Values estimated by a neural network for real and hypothetical materials (not simulated directly).

Compound  Theory  Remark  Result
a-Ga$_{0.07}$As$_{0.18}$Se$_{0.75}$  ML-r2SCAN+D3  a learned potential made the glass  predicted E$_{g}$ excluding tail states 1.5 eV
stack with a mixed oxide of barium (50%) and scandium (50%) between amorphous SiO$_{2}$ and amorphous HfO$_{2}$  ML-r²SCAN  a learned potential made the glass; this method failed a lab check; the HfO2 is largely crystalline  change in threshold voltage -0.87 V